These calculated values have been blurred a little, so none is exact

compound  symmetry  system  theory  remark  result
4H-SiC  P63mc  O_i defect in the first coordination shell of substitutional Sc on the Si site  approximate HSE06  -  binding energy for E_F pinned at the conduction band's bottom 0.1 eV
silicon  -  nearest-neighbor pair of Te substituting for Si and a Sb_Si substitution  approximate HSE06  -  energy gain upon Sb_Si(+1) + Te_Si(+1) → Sb_Si–Te_Si(+2) -0.09 eV
monoclinic HfO2  -  Ca on Hf's site next to W on Hf's site  approximate HSE06  the host may rearrange around Ca_Hf–W_Hf(+3); the host may rearrange around Ca_Hf(0)  binding energy when E_F lies at the host's own trapped hole's level 0.76 eV
β-Ga2O3  -  nearest-neighbour pair of one Sn atom in place of a host Ga atom and a vacancy on the O sublattice  approximate HSE06  -  pair binding energy for a Fermi level at the conduction band's bottom 0.5 eV
wurtzite GaN  -  complex of H at an interstitial site and Ca substituting for Ga at nearest-neighbour separation  approximate HSE06  -  binding energy (Fermi level at mid-gap) 1.92 eV
diamond-cubic Ge  Fd-3m  one Li atom in an interstitial position adjacent to Al occupying one Ge site  approximate HSE06  -  neutral binding energy 0.41 eV
Hf0.5Zr0.5O2 in hafnia's polar orthorhombic form, with Hf and Zr in alternate (001) planes  -  F on O's site next to La on Zr's site  approximate HSE06  -  binding energy (attraction positive) for F_O(+1) + La_Zr(-1) → F_O–La_Zr(0) 0.28 eV
cubic In2O3  -  Hf_In substitutional defect immediately neighbouring a single Ti atom replacing In  approximate HSE06  -  charge-conserving binding energy for Hf_In(+1) + Ti_In(+1) → Hf_In–Ti_In(+2) -0.19 eV